# Output of a DFT surrogate for possibly hypothetical materials

Formula  Space group  Case  Method  Remark  Result
Cr₂AlC(0001) deposited on Ca₄As₂O(101)  -  -  ML-r2SCAN+rVV10 with HSE06 band edges  this method failed a lab check  ΦBn 0.2 eV
Zr-doped Ni at 500 K  -  -  ML-r2SCAN  -  segregation free energy at grain boundaries (ΔF_seg) -1.2 eV
monoclinic Y₂SnTeS₆  Pm  (001) surface plane  ML-LDA  -  γ_surf 0.2 J/m^2
amorphous SiO2/HfO2 with an oxide layer of 75% Y and 25% Hg  -  -  ML-r2SCAN  a learned potential made the glass; this method failed a lab check; the HfO2 is largely crystalline  ΔVth -0.67 V
trigonal Ti₂Co₃Zn  P3̄m1  (0001) surface plane  ML-r2SCAN  -  work function Φ 4.5 eV
interface between WP₂ and GaP(110)  -  -  ML-r2SCAN  -  interface energy per unit area 1.5 J/m^2
face-centered cubic Au  -  dilute limit of Co doping  ML-r2SCAN  -  solution energy referenced to the solute's elemental chemical potential 0.6 eV
NiRuF6  P-1  (1-11) surface, from the bulk band edges  ML-HSE06  -  IP 8.6 eV